These calculated values have been blurred a little, so none is exact

Crystal & Space group & System & Theory & Result \\
\hline
monoclinic HfO2 & - & La on Hf's site next to Nb on Hf's site & approximate HSE06 & fixed-charge binding energy (q = +1) 0.37 eV \\
rutile GeO2 & P42/mnm & F on O's site next to Ga on Ge's site & approximate HSE06 & binding energy evaluated at the conduction band's bottom 0.55 eV \\